Estimates, from a fitted model

# ML-estimated average volume per atom [Å^3]; ML-estimated thermal conductivity λ [W/(m K)]; ML-estimated Young's modulus [GPa]; ML-estimated modulus of compression [GPa]; ML-estimated melting point [K]
hexagonal Ti$_{2}$BS (P6$_{3}$/mmc): 13.10, 30, 270, 163, 2242
MoH$_{6}$C$_{2}$SeBr$_{3}$S: 16.86, 1.2, 14.7, 11.1, 477
TeO$_{2}$Cl$_{2}$: 21.0, 1.9, 32.1, 19.4, 459
KCu$_{2}$As$_{2}$O$_{7}$: 13.57, 2.9, 63, 43.7, 1130
barium mercury chromium sulfide Ba$_{2}$HgCrS$_{6}$: 25.1, 0.65, 48.9, 41.7, 1266
Ba3Dy2P4Se16: 28.1, 0.73, 37.1, 29.3, 1193
ZnH$_{2}$O$_{4}$S$_{6}$N$_{4}$: 15.89, 1.7, 22.2, 14.6, 453
monoclinic Cs$_{2}$La$_{2}$Sb$_{2}$S$_{9}$ (C2/m): 29.2, 0.75, 32.0, 22.4, 1122
Ge$_{7}$Se$_{8}$: 23.2, 1.7, 44.3, 34.6, 856
Cs$_{2}$RbBi$_{6}$BrO$_{10}$: 22.0, 0.69, 40.1, 29.2, 1084
Al$_{0.05}$Er$_{0.95}$CuTe$_{2}$ClO$_{6}$: 16.27, 1.6, 68, 47.6, 1196
monoclinic HC$_{3}$I$_{3}$O (P2$_{1}$/c): 22.7, 1.4, 12.7, 9.1, 488
Li2Ho2O3: 12.22, 16, 157, 106, 1823
AuSeO4: 14.48, 3.0, 40.1, 32.3, 623
C$_{4}$NaBr$_{2}$KO$_{4}$: 18.31, 1.7, 20.9, 15.4, 605
magnesium calcium chloride MgCa$_{2}$Cl$_{6}$: 25.9, 1.9, 30.7, 25.5, 952
CsCuH$_{6}$C$_{4}$Ag$_{2}$Cl$_{4}$: 16.76, 0.76, 17.0, 15.7, 513
MnH₄IrBr₆O₂: 20.4, 1.0, 18.7, 14.4, 522
Nd$_{7}$VTe$_{8}$O$_{4}$: 25.5, 1.0, 69, 58, 1656
BaNaGaSe$_{2.97}$S$_{0.03}$: 28.2, 0.9, 41.5, 29.8, 1180
LiH$_{6}$Ru: 7.98, 2.4, 56, 29.9, 560
Li3InP2O6: 11.84, 2.4, 73, 55, 1185
WH$_{6}$C$_{2}$SCl$_{3}$O: 14.52, 1.5, 14.5, 11.1, 436
Sr2PrTaO6: 14.75, 1.8, 164, 135, 2589
Ga2H12C6S3Cl6 (P21/c): 15.50, 1.5, 12.0, 9.3, 359
cubic yttrium aluminum nitride Y$_{3}$AlN (Pm-3m): 21.4, 21, 177, 94, 2015
CdH5C2.5Ba2.5N2O5: 13.13, 1.2, 42.6, 32.1, 934
Ta$_{7}$H$_{6}$P$_{6}$C$_{3}$Cl$_{9}$O: 18.21, 2.5, 52, 37.4, 871
CoH4C4N6: 12.15, 3.1, 32.4, 20.2, 521
chromium vanadium selenide Cr$_{0.4}$V$_{0.6}$Se: 17.80, 2.8, 98, 73, 1709
Cs$_{2}$LiCrC$_{6}$O$_{6}$: 16.54, 1.7, 40.3, 32.3, 1008
Ga4P4C3O16: 14.31, 3.5, 56, 38.6, 1036